Task: estimate the ML-r2SCAN+rVV10 result for R-3m B(10-11) on P63mc AlN(10-10).
Answer: interfacial dipole energy 1.40 eV

Q: What does ML-r2SCAN+rVV10 give for F-43m BN(110) on Fd-3m Si(110)?
A: The interfacial dipole energy is 0.01 eV.

Task: estimate the ML-r2SCAN+rVV10 result for orthorhombic SrCaSi(001)/tetragonal Bi2OS2(001).
Answer: interfacial dipole energy -1.68 eV

Task: estimate the ML-r2SCAN+rVV10 result for I-4 ZnGa2S4(100) on R-3c NaNO3(10-14).
Answer: interfacial dipole energy 0.28 eV

Task: estimate the ML-r2SCAN+rVV10 result for tetragonal In(101)/orthorhombic LaScO3(100).
Answer: interfacial dipole energy 0.80 eV

Task: estimate the ML-r2SCAN+rVV10 result for cubic Ir(100)/orthorhombic ZnAs(100).
Answer: interfacial dipole energy 0.70 eV

Task: estimate the ML-r2SCAN+rVV10 result for monoclinic TaAs2(100)/orthorhombic InS(010).
Answer: interfacial dipole energy -0.84 eV

Task: estimate the ML-r2SCAN+rVV10 result for tetragonal TiH2(112)/cubic ZnS(110).
Answer: interfacial dipole energy -1.34 eV

Q: What does ML-r2SCAN+rVV10 give for cubic Dy2O3(110)/monoclinic TiS3(001)?
A: The interfacial dipole energy is -0.20 eV.

Task: estimate the ML-r2SCAN+rVV10 result for P-3m1 La2O3(0001) on Fm-3m CaO(100).
Answer: interfacial dipole energy 0.75 eV

Q: What does ML-r2SCAN+rVV10 give for P63/mmc WSe2(0001) on P-3m1 Ca5Ta4S15(0001)?
A: The interfacial dipole energy is -0.22 eV.

Q: What does ML-r2SCAN+rVV10 give for orthorhombic Li3PO4(100)/rhombohedral CdCN2(11-20)?
A: The interfacial dipole energy is -0.32 eV.

Q: What does ML-r2SCAN+rVV10 give for cubic SrTiO3(110)/cubic NaBr(100)?
A: The interfacial dipole energy is 0.07 eV.

Q: What does ML-r2SCAN+rVV10 give for cubic NaCl(110)/orthorhombic FeAs2(010)?
A: The interfacial dipole energy is -1.00 eV.

Q: What does ML-r2SCAN+rVV10 give for hexagonal Sr(10-10)/cubic Mg2Sn(110)?
A: The interfacial dipole energy is -1.15 eV.

Q: What does ML-r2SCAN+rVV10 give for cubic NaCl(110)/hexagonal CrSi2(10-10)?
A: The interfacial dipole energy is -0.90 eV.

Task: estimate the ML-r2SCAN+rVV10 result for tetragonal LaOBr(001)/tetragonal CuInSe2(101), lattice match 2.
Answer: interfacial dipole energy 0.01 eV

Task: estimate the ML-r2SCAN+rVV10 result for tetragonal Pr2O2Te(103)/orthorhombic CuSbS2(001).
Answer: interfacial dipole energy -0.76 eV

Task: estimate the ML-r2SCAN+rVV10 result for cubic NaI(110)/orthorhombic AlGaN2(010) [wurtzite (10-10)].
Answer: interfacial dipole energy -0.94 eV

Task: estimate the ML-r2SCAN+rVV10 result for cubic SrF2(111)/cubic RuTe2(100).
Answer: interfacial dipole energy -0.46 eV

Task: estimate the ML-r2SCAN+rVV10 result for Fm-3m CoSi2(111) on Fd-3m Sc2Hf2O7(110).
Answer: interfacial dipole energy 1.68 eV

Task: estimate the ML-r2SCAN+rVV10 result for monoclinic V2O5(001)/tetragonal SnO2(100).
Answer: interfacial dipole energy -0.57 eV

Task: estimate the ML-r2SCAN+rVV10 result for hexagonal NbSe2(0001)/trigonal BaMg2Sb2(10-11), lattice match 3.
Answer: interfacial dipole energy 1.88 eV

Q: What does ML-r2SCAN+rVV10 give for C2/c PrNbO4(110) on Pnma NaMgF3(101)?
A: The interfacial dipole energy is -0.99 eV.

Task: estimate the ML-r2SCAN+rVV10 result for Fm-3m Ag(110) on F-43m SnC(110).
Answer: interfacial dipole energy -0.59 eV

Q: What does ML-r2SCAN+rVV10 give for tetragonal BaTiO3(100)/tetragonal CuInSe2(110), lattice match 2?
A: The interfacial dipole energy is -0.43 eV.

Task: estimate the ML-r2SCAN+rVV10 result for orthorhombic RuSb2(101)/tetragonal CaHI(001).
Answer: interfacial dipole energy 0.53 eV

Task: estimate the ML-r2SCAN+rVV10 result for cubic ZrO2(110)/tetragonal Cu2CdSnTe4(101).
Answer: interfacial dipole energy -1.47 eV

Q: What does ML-r2SCAN+rVV10 give for P63/mmc Ta2GaC(0001) on P4mm BaTiO3(110)?
A: The interfacial dipole energy is 1.53 eV.

Q: What does ML-r2SCAN+rVV10 give for tetragonal Zr3GeO8(101)/cubic AlP(100)?
A: The interfacial dipole energy is -1.97 eV.

Task: estimate the ML-r2SCAN+rVV10 result for hexagonal Re(0001)/cubic Si(111).
Answer: interfacial dipole energy 0.32 eV

Task: estimate the ML-r2SCAN+rVV10 result for Pnma YScO3(001) on Fd-3m Ge(110), fit 2.
Answer: interfacial dipole energy -1.55 eV